In0.9375Ga0.0625As/CdS0.125Se0.875 heterostructure, coherently strained to (001)-oriented InP | ML-HSE06+SOC (remark: this method failed a lab check) | conduction-band offset (CdS0.125Se0.875 minus In0.9375Ga0.0625As) 0.16 eV
amorphous C51Si45H4 at 2.506 g/cm³ | ML-r2SCAN+rVV10 (remark: a learned potential made the glass) | formation energy E_f 0.26 eV atom⁻¹
Sb2Se2Te (No. 166) | ML-r2SCAN and r2SCAN+rVV10 | electronic dielectric constant 27.4
InP/In0.75Ga0.25As heterostructure, coherently strained to (001)-oriented In0.25Al0.75As | ML-HSE06+SOC (remark: this method failed a lab check) | valence-band offset (InP minus In0.75Ga0.25As) -0.54 eV
amorphous Si0.33Al0.28La0.22Ta0.17O1.84 | ML-HSE (remark: a learned potential made the glass) | predicted gap with tail states 5.41 eV
Na2ZnSi3O8 (No. 4) | ML-r2SCANh | formation energy per atom -2.69 eV atom⁻¹
ZrNi3/AlGaSb2(001) | ML-r2SCAN with HSE06 band edges (remark: this method failed a lab check) | φ_Bn 0.43 eV
Cd3Ir on amorphous ZrO2 | ML-r²SCAN (remark: a learned potential made the glass) | rigid work of separation 0.69 J/m^2
Ta(110) bonded to LaPO4(010) | ML-r2SCAN+rVV10 (remark: this method failed a lab check) | interface separation energy 0.97 J/m^2
Al4AsP3 (No. 38), Ta incorporated on the P sublattice (Ta_P), at the chemical potential limit most favorable to the defect | ML-r2SCAN+rVV10 with HSE06 band edges (remark: further charges may be stable) | ΔH_f (E_F = E_VBM + E_g/2) 3.77 eV
Sc2Ti6Al2C9 (Cmmm) | ML-r²SCAN | bare plasma frequency ω_pl 2.81 eV
amorphous Si0.4Te0.25S0.2P0.15 | ML-r2SCAN with HSE06's shift (remark: a learned potential made the glass; this method failed a lab check) | predicted optical gap E_opt from Tauc extrapolation 1.38 eV